Estimates for ideal, clean interfaces

Mo2C(010) grown on ThNi2(0001) / surrogate r2SCAN+rVV10 / work of separation W_sep 4.68 J/m^2
PdCu3(110) grown on RbLaO2(10-14) / surrogate r2SCAN+rVV10 (remark: this method failed a lab check: work of separation) / work of separation W_sep 1.27 J/m^2
CuS(0001) grown on Pd2Si(0001) / surrogate r2SCAN+rVV10 / work of separation W_sep 1.81 J/m^2
Ru2Si(010) grown on LiO(0001) / surrogate r2SCAN+rVV10 (remark: this method failed a lab check: work of separation) / work of separation W_sep 1.06 J/m^2
HfB2(11-20) grown on V(100) / surrogate r2SCAN+rVV10 / work of separation W_sep 5.18 J/m^2
TiAl(101) grown on CaS(100) / surrogate r2SCAN+rVV10 (remark: this method failed a lab check: work of separation) / work of separation W_sep 0.86 J/m^2
V3B2(201) grown on ScGe(010) / surrogate r2SCAN+rVV10 / work of separation W_sep 2.94 J/m^2
LiNbO2(0001) grown on RbI(110) / surrogate r2SCAN+rVV10 / work of separation W_sep 0.42 J/m^2
Pd2Si(0001) grown on TiSi(001) / surrogate r2SCAN+rVV10 / work of separation W_sep 3.05 J/m^2
film of Pd(111) on Ti-terminated Ti5Si3(0001) / surrogate r2SCAN+rVV10 (remark: this method has passed no lab check, and failed one on pairs that react) / work of separation W_sep 4.66 J/m^2
film of Sb(0001) on diamond-structured C(110) / surrogate r2SCAN+rVV10 (remark: this method failed its lab check) / work of separation W_sep 1.81 J/m^2
Ga2Te5(121) grown on Nd2O2Te(103) / surrogate r2SCAN+rVV10 / work of separation W_sep 0.68 J/m^2
ZrW2(100) grown on TiH2(101) / surrogate r2SCAN+rVV10 / work of separation W_sep 3.23 J/m^2
V2GaC(0001) grown on BaMoO3(110) / surrogate r2SCAN+rVV10 / work of separation W_sep 2.9 J/m^2
BaTiF6(11-20) grown on MgTa2O6(100) / surrogate r2SCAN+rVV10 / work of separation W_sep 0.3 J/m^2
I-42m Cu2HgSiTe4(103) on Fm-3m Xe(110) / surrogate r2SCAN+rVV10 / work of separation W_sep 0.18 J/m^2
Nb2AlC(0001) grown on YbIn(100) / surrogate r2SCAN+rVV10 / work of separation W_sep 3.34 J/m^2
film of Be(0001) on baddeleyite-structured ZrO2(−111) / surrogate r2SCAN+rVV10 (remark: this method failed a lab check: a work of adhesion's change between two substrates) / work of separation W_sep 1.21 J/m^2
PtIn2(111) grown on AuZn(110) / surrogate r2SCAN+rVV10 / work of separation W_sep 1.7 J/m^2
NiSi(001) grown on LiZnN(110) / surrogate r2SCAN+rVV10 (remark: this method failed a lab check: work of separation) / work of separation W_sep 3.34 J/m^2
CaZnF4(101) grown on monoclinic BiVO4(11-1) / surrogate r2SCAN+rVV10 / work of separation W_sep 1.28 J/m^2
P4/mmm FePd(101) on Pnnm PtO2(100) / surrogate r2SCAN+rVV10 (remark: this method failed a lab check: work of separation) / work of separation W_sep 3.82 J/m^2
MnO2(100) grown on Ba3TiS5(001) / surrogate r2SCAN+rVV10 / work of separation W_sep 1.21 J/m^2
YSi(111) grown on LiBr(110) / surrogate r2SCAN+rVV10 (remark: this method failed a lab check: work of separation) / work of separation W_sep 0.71 J/m^2
LaCu2(0001) grown on CaCN2(01-12) / surrogate r2SCAN+rVV10 (remark: this method failed a lab check: work of separation) / work of separation W_sep 0.82 J/m^2
TmTl(111) grown on TiO2(101) (P4_2/mnm) / surrogate r2SCAN+rVV10 (remark: this method failed a lab check: work of separation) / work of separation W_sep 2.71 J/m^2
Nb(110) on ThO2(111) (fluorite structure) / surrogate r2SCAN+rVV10 (remark: this method failed a lab check: a work of adhesion's change between two substrates) / work of separation W_sep 1.5 J/m^2
LaYO3(100) grown on SrN6(011) / surrogate r2SCAN+rVV10 / work of separation W_sep 1.08 J/m^2
film of Sb(0001) on Nb2O5(110) / surrogate r2SCAN+rVV10 (remark: this method failed a lab check: a work of adhesion's change between two substrates) / work of separation W_sep 0.36 J/m^2
Y4C5(110) grown on K(111) / surrogate r2SCAN+rVV10 / work of separation W_sep 0.74 J/m^2
Pm-3m NbIr3(110) on P-62m TaN(10-11) / surrogate r2SCAN+rVV10 / work of separation W_sep 4.19 J/m^2
Ru7B3(0001) grown on ThS2(001) / surrogate r2SCAN+rVV10 (remark: this method failed a lab check: work of separation) / work of separation W_sep 2.55 J/m^2